Estimates, from a fitted model

# ML-estimated v_T [km/sec]; ML-estimated Debye temperature θ_D [K]; ML-estimated volume per atom V₀ [Å^3]; ML-estimated bulk modulus [GPa]
EuBi: 1.50 147 35 40.5
ZrMo0.8Re0.2Fe: 2.62 329 16.1 177
K3SmBSbP2: 2.02 202 30 23.8
Ti2InN0.98O0.02: 3.62 474 14.2 168
NiMg(SiO3)2: 4.62 720 10.0 139
Sr0.42Ni4Bi6.7Sn5.3: 1.78 202 24 71
Ag0.78Cu0.22Te2In (space group #122): 1.59 166 32 36.7
Tm5Si2Cl3O10: 2.90 381 14.1 110